Surrogate-model predictions

We ran ML-HSE06 on interstitial Cu next to interstitial Fe in diamond cubic Si [Fd-3m] and found that its binding energy in the neutral charge state is 0.42 eV. When a Li atom at an interstitial site beside Si on the Hf site in monoclinic HfO2 is calculated with ML-estimated HSE06, the neutral binding energy is 1.8 eV. When the first-neighbour pair formed by substitutional Nb on the Al site and substitutional Li on the Al site in wurtzite AlN is calculated with estimated HSE06, the binding energy of the pair in charge state -2 is 0.29 eV. We ran ML-predicted HSE06 on a vacancy on the Ga sublattice next to Nb at a site normally held by Ga in zinc-blende GaAs and found that its E_B (neutral) is 1.7 eV. When substitutional Sn on the Si site and Y on the Si sublattice on neighbouring sites in β-Si3N4 is calculated with ML-estimated HSE06, the binding energy, neutral complex from neutral partners is 0.07 eV. When a complex of W on the Zr sublattice and the F interstitial at nearest-neighbour separation in monoclinic ZrO2 is calculated with ML-HSE06, the binding energy (positive if they attract) (Fermi level at the host's own trapped hole's level) is -0.35 eV. When Ta at a site normally held by Al and Fe on the Al sublattice on neighbouring sites in sapphire (Al2O3) is calculated with surrogate HSE06, the charge-conserving binding energy for Fe_Al(-2) + Ta_Al(-2) → Fe_Al–Ta_Al(-4) is 0.2 eV. When Mg on C's site next to S on C's site in 4H-SiC [P63mc] is calculated with ML-predicted HSE06, the charge-neutral pair binding energy is 3.89 eV. We ran ML-estimated HSE06 on substitutional Sc on the In sublattice paired with an In vacancy in cubic In2O3 and found that its E_B (neutral) is 0.28 eV. When the 1NN complex of one Fe atom in an interstitial position with a single Mg atom replacing Ga in wurtzite GaN [P63mc] is calculated with ML-estimated HSE06, the binding energy of the 0 complex is 0.84 eV.